Output of a DFT surrogate for known or invented materials (not simulated directly):

When KCuZrSe3 (space group Cmcm) is calculated with ML-r2SCAN meta-GGA, the highest polar LO phonon frequency is 241 cm⁻¹.
We ran ML-r2SCAN meta-GGA on Sn₂SiO₆ (space group P6₃22) and found that its highest polar LO phonon frequency is 891 cm⁻¹.
When YAsS₃ (space group C2/c) is calculated with ML-r2SCAN meta-GGA, the highest polar LO phonon frequency is 388 cm⁻¹.
When TiGeF₆ (space group Cc) is calculated with ML-r2SCAN meta-GGA, the highest polar LO phonon frequency is 732 cm⁻¹.
We ran ML-r2SCAN meta-GGA on LiYS₂ (space group P3m1) and found that its highest polar LO phonon frequency is 429 cm⁻¹.
We ran ML-r2SCAN+U and HSE06 on In₃ScO₈ (space group Cc) and found that its highest polar LO phonon frequency is 880 cm⁻¹.
We ran ML-r2SCAN meta-GGA on ZnGaAlS4 (space group I-4) and found that its highest polar LO phonon frequency is 478 cm⁻¹.
When TeO₃ (space group P1̄) is calculated with ML-r2SCAN meta-GGA, the highest polar LO phonon frequency is 839 cm⁻¹.
We ran ML-r2SCAN meta-GGA on C₇H₁₆N₂O₄ (space group P2₁) and found that its highest polar LO phonon frequency is 3442 cm⁻¹.
We ran ML-r2SCAN+rVV10 and r2SCAN on BiHTe₂O₆ (space group Cmc2₁) and found that its highest polar LO phonon frequency is 3615 cm⁻¹.
We ran ML-r2SCAN+rVV10 and r2SCAN on Ba2BiInTe5 (space group Cmc21) and found that its highest polar LO phonon frequency is 186 cm⁻¹.
We ran ML-r2SCAN meta-GGA on Al₄Ba₅O₁₀F₂ (space group P1) and found that its highest polar LO phonon frequency is 895 cm⁻¹.
We ran ML-r2SCAN+rVV10 and r2SCAN on CsDyZnSe3 (space group Cmcm) and found that its highest polar LO phonon frequency is 240 cm⁻¹.
When K8GeAs4 (space group Fd-3m) is calculated with ML-r2SCAN and r2SCAN+rVV10, the highest polar LO phonon frequency is 222 cm⁻¹.
We ran ML-r2SCAN+rVV10 and r2SCAN on In4Sb3P (space group Pmm2) and found that its highest polar LO phonon frequency is 294 cm⁻¹.
When C₃H₄KN₇S (space group P2₁) is calculated with ML-r2SCAN+rVV10 and r2SCAN, the highest polar LO phonon frequency is 3361 cm⁻¹.
When Sb(HSeO3)(SeO3) (space group P2) is calculated with ML-r2SCAN+rVV10 and r2SCAN, the highest polar LO phonon frequency is 2836 cm⁻¹.
We ran ML-r2SCAN+rVV10 and r2SCAN on Ca₃GeBr₈ (space group R3̄m) and found that its highest polar LO phonon frequency is 255 cm⁻¹.
When TaTiN₃ (space group C2/c) is calculated with ML-r2SCAN meta-GGA, the highest polar LO phonon frequency is 876 cm⁻¹.
When Na₄GeS₄ (space group P4̄2₁c) is calculated with ML-r2SCAN+rVV10 and r2SCAN, the highest polar LO phonon frequency is 399 cm⁻¹.
We ran ML-r2SCAN+rVV10 and r2SCAN on BaBeSiSe4 (space group Ama2) and found that its highest polar LO phonon frequency is 530 cm⁻¹.
We ran ML-r2SCAN+rVV10 and r2SCAN on ZrNF (space group Pmmn) and found that its highest polar LO phonon frequency is 817 cm⁻¹.
We ran ML-r2SCAN and r2SCAN+rVV10 on BiAsS₃ (space group P1̄) and found that its highest polar LO phonon frequency is 376 cm⁻¹.
We ran ML-r2SCAN meta-GGA on TlRb₅F₆ (space group C2/m) and found that its highest polar LO phonon frequency is 288 cm⁻¹.
When Sr₂GeO₄ (space group P4₁22) is calculated with ML-r2SCAN meta-GGA, the highest polar LO phonon frequency is 736 cm⁻¹.
When Bi₂TlYbRb₂Br₉ (space group P2₁2₁2₁) is calculated with ML-r2SCAN+rVV10 and r2SCAN, the highest polar LO phonon frequency is 178 cm⁻¹.
We ran ML-r2SCAN and r2SCAN+rVV10 on Fe₂AgO₃F (space group P1̄) and found that its highest polar LO phonon frequency is 745 cm⁻¹.
When titanite-type TaAlCaO₅ is calculated with ML-r2SCAN+U and HSE06, the highest polar LO phonon frequency is 916 cm⁻¹.
We ran ML-r2SCAN meta-GGA on MgB12C2 (space group Imma) and found that its highest polar LO phonon frequency is 1255 cm⁻¹.
When GaFeK₂F₇ (space group Imma) is calculated with ML-r2SCAN+U and HSE06, the highest polar LO phonon frequency is 596 cm⁻¹.
When C₂₂H₂₈CuN₂O₁₀ (space group P1̄) is calculated with ML-r2SCAN and r2SCAN+rVV10, the highest polar LO phonon frequency is 3537 cm⁻¹.
We ran ML-r2SCAN and r2SCAN+rVV10 on GeSSe (space group C2/m) and found that its highest polar LO phonon frequency is 400 cm⁻¹.